Machine-learning estimates, not calculations

Task: estimate the ML-estimated HSE06 hybrid DFT result for a Ca_Ga-v_Zn pair in InGaZnO4 [P2/m, No. 10] (ordered arrangement of the alloy atoms) (remark: shallow levels aren't counted).
Answer: (2-/3-) triple acceptor level above the valence band 1.75 eV

Q: What does estimated HSE06 hybrid DFT give for a complex of the fluorine interstitial and the vanadium interstitial in wurtzite GaN?
A: The association energy (EF at the CBM, positive means attraction) is 0.79 eV.

Task: estimate the surrogate r2SCAN meta-GGA result for nitrogen interstitial migration in rhombohedral LaAlO3 (q=+3).
Answer: migration barrier 0.92 eV

Q: What does ML-HSE06 hybrid DFT give for a La_Hf-P_Hf pair in monoclinic HfO2 [P21/c, No. 14]?
A: The association energy ((La_Hf-P_Hf) (q = +1) from La_Hf (q = 0) + P_Hf (q = +1), positive means attraction) is 1 eV.

Q: What does ML-predicted HSE06 hybrid DFT give for a N_Si-H_i pair in 4H-SiC [P63mc, No. 186]?
A: The association energy ((N_Si-H_i) (q = -1) from N_Si (q = 0) + H_i (q = -1), positive means attraction) is 1.4 eV.

Q: What does estimated HSE06 hybrid DFT give for B on In's site next to Sn on In's site in bixbyite In2O3 [Ia-3]?
A: The association energy ((B_In-Sn_In) (q = +1) from B_In (q = 0) + Sn_In (q = +1), positive means attraction) is 0.07 eV.

Task: estimate the surrogate HSE06 hybrid DFT result for a Mo_Ca-Te_F pair in CaF2 [Fm-3m, No. 225] (remark: shallow levels aren't counted).
Answer: (0/1-) acceptor level above the valence band 6.68 eV

Task: estimate the ML-predicted r2SCAN meta-GGA result for palladium interstitial migration in zinc blende GaAs (q=0).
Answer: migration barrier 0.29 eV